CuBSe2(312) surface (space group I-42d, No. 122), from the bulk band edges by ML-r²SCAN → ionization potential (IP) 4.93 eV
CsErCdTe3(001) surface (space group Cmcm, No. 63), from the bulk band edges by ML-HSE06 (remark: 4f levels left out) → ionization potential (IP) 4.68 eV
C4H6AgN3O5(02-21) surface (space group P-3m1, No. 164), from the bulk band edges by ML-r2SCAN+rVV10 → ionization potential (IP) 5.80 eV
Sr2NH (space group R-3m), (10-11) surface, from the bulk band edges by ML-r²SCAN → ionization potential (IP) 2.52 eV
Na2GaMoO4 (space group R-3m), (0001) surface, from the bulk band edges by ML-HSE06 → ionization potential (IP) 2.32 eV
SrMgSi2O6(22-1) surface (space group C2/c, No. 15), from the bulk band edges by ML-r²SCAN → ionization potential (IP) 7.41 eV
Mg2(AlO3)F(110) surface (space group Pnma, No. 62), from the bulk band edges by ML-r²SCAN → ionization potential (IP) 5.89 eV
LiAs15(1-11) surface (space group P-1, No. 2), from the bulk band edges by ML-r2SCAN+rVV10 → ionization potential (IP) 4.93 eV
diboron trioxide (B2O3) (space group R-3, No. 148), (20-25) surface, from the bulk band edges by ML-HSE06 → ionization potential (IP) 9.32 eV
Tl2ZnMnF6(100) surface (space group Fm-3m, No. 225), from the bulk band edges by ML-HSE06 → ionization potential (IP) 5.93 eV
Sr3Sb4O(010) surface (space group P21/c, No. 14), from the bulk band edges by ML-r2SCAN+rVV10 → ionization potential (IP) 3.59 eV
Cr3Ge2O7Cl3 (space group R3m), (10-10) surface, from the bulk band edges by ML-r2SCAN+U → ionization potential (IP) 7.39 eV
ZnGa2TeS3(001) surface (space group P2/m, No. 10), from the bulk band edges by ML-HSE06 → ionization potential (IP) 6.24 eV
RbCd2F5(101) surface (space group Immm, No. 71), from the bulk band edges by ML-HSE06 → ionization potential (IP) 8.48 eV
NaYS2 (space group R-3m), (01-12) surface, from the bulk band edges by ML-r2SCAN+rVV10 → ionization potential (IP) 5.81 eV
YAlN2(110) surface (space group I-42d, No. 122), from the bulk band edges by ML-r²SCAN → ionization potential (IP) 3.96 eV